The numbers that follow are not calculations or measurements: all are machine-learned estimates of what the specified method would give. Some random noise has been added.

Note on one Sn atom in place of a host Si atom at the interface between ReSi and Si(111) (remark: an idealized interface): dopant segregation energy (positive if the dopant prefers the semiconductor interior to every interface site) with ML-predicted r2SCAN is -0.3 eV.
Note that the ML-predicted HSE06 binding energy (drop in energy from two distant neutral defects to one neutral pair) for the first-neighbour pair formed by one C atom in place of a host O atom and Sn at a site normally held by Si in HfSiO4 is 1.0 eV.
Within the ML-predicted r2SCAN approximation, the work of separation (relaxed, with the impurity staying on whichever surface gives the lower energy) for TiN(001) on MnP-type NiGe(111) with a sheet density of 6.1e14 Mn atoms per cm² trapped beneath the film (remark: not checked against measurements) takes the value 2.1 J/m2.
Based on ML-predicted r2SCAN, the segregation energy (minimum dopant energy over interface sites minus its energy within the semiconductor) for the Ta interstitial at the buried interface of NbSi2 (CrSi2 type)-covered SiGe(110) (remark: an idealized interface) is estimated at about -3.1 eV.
With exchange and correlation described by ML-predicted r2SCAN, the segregation energy per dopant atom for an interface between ScAg (relaxed from COD 1509537) and Si(110) containing Be at a site normally held by Si (remark: an idealized interface) is -2.00 eV.
Checked the ML-predicted HSE06 capture energy (drop in energy on adding one neutral interstitial to the neutral cluster) for one Ag atom in an interstitial position bound to the vacancy-centred Al4V cluster in germanium and got 2.8 eV.
This section concerns the C-on-Se substitution paired with an adsorbed Fe atom at nearest-neighbour distance in monolayer MoSe2, whose neutral-state binding energy in ML-predicted HSE06 is 2.1 eV.
In this work, the work of separation (relaxed, with the impurity staying on whichever surface gives the lower energy) for the W(110)/V-ended V3Si(001) (A15 structure) boundary decorated with an amount of O equivalent to 0.67 ML (remark: not checked against measurements) at the ML-predicted r2SCAN level is 2.2 J/m².
The ML-predicted HSE06 functional places the defect-defect binding energy for substitutional Al on the In site as a nearest neighbour of an interstitial Co atom in crystalline InGaZnO4, with Ga and Zn ordered in rows (remark: all defects neutral) at 0.9 eV.
Our ML-predicted r2SCAN estimate of the interfacial segregation energy for the YZn/Si(110) heterointerface hosting a single Ti interstitial (remark: an idealized interface) is -2.1 eV.
The predicted relaxed interfacial work of separation for ZrO2(101) (tetragonal zirconia structure) covered first with S impurities at 5.9e14 cm⁻² and then with Ag(001) (remark: not checked against measurements), using ML-predicted r2SCAN, is 0.13 J/m².
